Output of a DFT surrogate for possibly hypothetical materials (not first-principles results)

ML-r²SCAN predicts that LiInMo2O8 (lithium indium molybdate) (C2/c) (remark: without LO-TO splitting) has a highest phonon wavenumber at q = 0 (without LO–TO splitting) of 909 cm^-1.
an ML model of the study of adsorption in HSE06+D4 (starting from r2SCAN's structures) predicts that the (11-1) surface of Mo4B3 (C2/c) has a HSE06-D4 adsorption energy of CO of -2.37 eV.
ML-r2SCAN+U gives NiNbSc4K4O13 (P21/m) a bulk modulus K of 105 GPa.
ML-HSE predicts that selenium on the strontium site (Se_Sr) in Y2Sr2Se5 (P21/m) (remark: further charges may be stable) has an E(0/1+) - E_VBM of 0.42 eV.
ML-r2SCAN with HSE06 band edges gives the CaGe–O-terminated diamond(111) interface (remark: this method failed a lab check) an n-SBH of 3.78 eV.
ML-HSE predicts that a magnesium dopant on a gallium site (Mg_Ga) in GaIn3O6 (Ia-3) (remark: further charges may be stable) has an E(0/1+) - E_VBM of 0.32 eV.
ML-HSE06 on a learned potential's paths gives Sr migration by the vacancy mechanism in SrAl2O(BO3)2 (P312) (charge: 2, path: the easiest) a barrier height for migration of 2.77 eV.
ML-r²SCAN predicts that amorphous Si-La-O-N (cation ratio Si:La = 92:8, N/(N+O) = 0.2) (remark: a learned potential made the glass) has a formation energy E_f of -2.53 eV per atom.
ML-r²SCAN predicts that AgHg3TaO6 (R-3c) has an ε∞ of 5.30.
ML-r2SCAN with HSE06 band edges predicts that a vacant mercury site (Va_Hg) in HgTlLiF6 (P-31c) (remark: further charges may be stable) has an E(0/1+) - E_VBM of 0.93 eV.
ML-r2SCAN with hybrid band edges predicts that a 1L MoS2 channel with an Y0.6Al0.4O1.09N0.27 dielectric (remark: a learned potential made the glass; this method failed a lab check) has an electron tunneling barrier of 2.91 eV.
ML-r2SCAN+rVV10 gives amorphous Si0.607C0.27N0.124:H (11 at.% H, ρ = 2.690 g/cm³) (remark: a learned potential made the glass) a ΔEf of -0.05 eV per atom.
ML-r2SCAN+U and HSE06 predicts that TbNi(UO4)(OH)3 (Pnma) has an ε∞ of 3.65.
ML-r2SCAN+rVV10 predicts that bilayer GaSnTe (remark: this method failed a lab check) has a work of adhesion (Wad) of 0.243 J/m^2.
ML-r2SCAN with HSE06 band edges gives a native vanadium interstitial in YVO4 (yttrium orthovanadate) (I41/a) (under the most favorable growth conditions for the defect) (remark: further charges may be stable) a formation energy with the Fermi level at midgap of -0.03 eV.
ML-r2SCAN+rVV10 gives amorphous Si-Zr-Al-O-N (cation ratio Si:Zr:Al = 50:29:21, N/(N+O) = 0.21) (remark: a learned potential made the glass) a gravimetric density of 3.54 g/cm3.